# Learned estimates of DFT results for real and hypothetical materials

Within ML-r2SCAN+U, Mn and Ti on each other's sites in MnTiO3 [R-3] (charge: 0) is found to have an antisite pair formation energy (nearby sites) of 1.34 eV. the strontium oxide Sr3O2 [Cmcm, No. 63] was studied in ML-r2SCAN meta-GGA, where its formation energy per atom equals -2.32 eV atom⁻¹. Within ML-r2SCAN+rVV10, amorphous Te0.51Nb0.37Zr0.12O2.19 (remark: a learned potential made the glass) is found to have an elastic modulus (E) of 60 GPa. amorphous Ge47Ga13Te40 was studied in ML-r2SCAN meta-GGA (remark: a learned potential made the glass), where its dielectric constant κ (static) equals 23.1. A neutral oxygen vacancy in CuLiSi2O6 [P21/c, No. 14] (O-rich) was studied in ML-r2SCAN+U, where its energy of formation equals 1.55 eV. Y2InN3 [Cmc21] was studied in ML-r2SCAN meta-GGA, where its direction-averaged phonon thermal conductivity of the isotopically pure crystal at 300 K from the Boltzmann transport equation with r2SCAN equals 20.4 W/m-K. Within ML-r2SCAN+rVV10 with HSE06 band edges, the Ti (0001)/4H-structured SiC (10−10) interface is found to have an n-type Schottky barrier height of 1.38 eV. PtSe2 (platinum(IV) selenide) [Pa-3, No. 205] was studied in ML-r2SCAN meta-GGA, where its ion-clamped dielectric constant equals 21.8. the In0.25Ga0.75As0.1875Sb0.8125/InSb0.1875As0.8125 heterojunction on InAs(001) was studied in ML-HSE06 + SOC (remark: this method failed a lab check), where its conduction band discontinuity ΔEc (positive if higher in InAs0.8125Sb0.1875) equals -0.58 eV. the ZrO2 (110) [Pca21]/Cs2S3 (010) [Cmc21] heterointerface was studied in ML-r2SCAN+rVV10 with HSE06 band edges, where its valence band discontinuity ΔEv (positive if higher in ZrO2) equals -1.97 eV. GaSe monolayer supported on TiC (100) was studied in ML-r2SCAN+rVV10, where its work of adhesion W_adh for rigid separation equals 0.40 J/m². Within ML-HSE06 on a learned potential's paths, interstitial selenium diffusion in InCdPSe [R3m, No. 160] (path: the easiest) is found to have a migration barrier of 0.61 eV.